Estimates from a network trained on simulations for possibly hypothetical materials (not calculations).

With ML-HSE06 with spin–orbit coupling, we obtain for GaAs0.6875P0.3125/GaAs0.8125P0.1875 on In0.4375Al0.5625As(001) (remark: this method failed a lab check) an electron barrier from GaAs₀.₆₈₇₅P₀.₃₁₂₅ into GaAs₀.₈₁₂₅P₀.₁₈₇₅ of -0.05 eV.
With ML-HSE06, we obtain for CuIn8O8 (Fm-3m) a predicted VBM–CBM gap of 0.00 eV.
With ML-r2SCAN+U, we obtain for a (10-12)-oriented BaScPuO₆ surface (P-31c) (from the bulk band edges) a VBM depth below vacuum of 6.66 eV.
Calculations on the LaLuO₃–Sr₀.₅Ca₀.₅HfO₃ heterointerface, coherently strained to (001)-oriented PbSnO₃ with an ML model of a dielectric-dependent hybrid with spin–orbit coupling (remark: this method failed a lab check) yield an electron barrier from LaLuO₃ into Sr₀.₅Ca₀.₅HfO₃ of -1.02 eV.
Calculations on Bi3FeTi3O12 (Pc) with ML-HSE06 yield a predicted VBM–CBM gap of 3.52 eV.
With ML-r2SCAN, we obtain for a-Co₇₁Y₄P₂₅ (at.%) (remark: a learned potential made the glass; the modulus is about 15% above a fully relaxed glass's) a tensile modulus of 163 GPa.
With ML-r2SCAN+rVV10, we obtain for the (001) surface of RbYHgSe3 (Cmcm) an E_surf of 0.46 J/m2.
Calculations on a (001)-oriented HfTiMoO₇ surface (P2₁/m) (from the bulk band edges) with ML-r2SCAN+rVV10 yield a VBM depth below vacuum of 8.56 eV.